A fitted model's guesses for materials that may not exist (not simulated directly).

Q: What does ML-DFT (r2SCAN) give for Y6Cu8Al [R-3, no. 148]?
A: The mean atomic volume is 19.7 A^3/atom.

Task: estimate the ML-DFT (r2SCAN) result for Y3AgCo3 [C2/m, no. 12].
Answer: mean atomic volume 20.1 A^3/atom

Task: estimate the ML-DFT (r2SCAN) result for CoNbO4 [C2/m, no. 12].
Answer: mean atomic volume 11.3 A^3/atom

Q: What does ML-DFT (r2SCAN) give for BaPtF6 [R-3]?
A: The mean atomic volume is 14.3 A^3/atom.